Predictions of a model fitted to DFT for possibly hypothetical materials:

[ML-r²SCAN+rVV10] Pb(111) coating on BaO(001) (rock salt structure) (remark: this method failed a lab check): work of interfacial separation per unit area = 0.53 J m⁻²
[ML-r²SCAN+rVV10] Zn(0001) coating on Ga2O3(100) (β-gallia structure) (remark: this method failed a lab check): work of interfacial separation per unit area = 0.49 J m⁻²
[ML-r²SCAN+rVV10] Pt3Sn(111) coating on ZrO2(210) (polar orthorhombic hafnia structure) (remark: this method failed a lab check): work of interfacial separation per unit area = 1.28 J m⁻²
[ML-r²SCAN+rVV10] V(110) on NiSi(011) (MnP structure) (remark: this method failed a lab check): work of interfacial separation per unit area = 4.30 J m⁻²
[ML-r²SCAN+rVV10] Bi(0001) coating on NbB(010) (CrB structure) (remark: this method failed a lab check): work of interfacial separation per unit area = 2.10 J m⁻²
[ML-r²SCAN+rVV10] Sn(100) coating on TiO2-terminated BaTiO3(001) (cubic perovskite structure) (remark: this method failed a lab check): work of interfacial separation per unit area = 0.74 J m⁻²
[ML-r²SCAN+rVV10] Cu3Au(111) on PbF2(110) (fluorite structure) (remark: this method failed a lab check): work of interfacial separation per unit area = 0.53 J m⁻²
[ML-r²SCAN+rVV10] La(001) on ZrO2(210) (polar orthorhombic hafnia structure) (remark: this method failed a lab check): work of interfacial separation per unit area = 1.73 J m⁻²